- Ba2Zn4GaSi3 (space group P-4m2), neutral Ga vacancy defect (VGa), gallium chemical potential at its upper limit: ML-DFT (r2SCAN) formation enthalpy 0.73 eV